Predictions of a model fitted to DFT for materials that may not exist (not first-principles results):

| formula | space group | method | magnetization [T] |
|---|---|---|---|
| TlCu2OF5 | Pm | ML-r2SCAN+rVV10 | 0.00 |
| Nb3Co4Ni2O6 | I4/mmm | ML-DFT (r2SCAN) | 0.02 |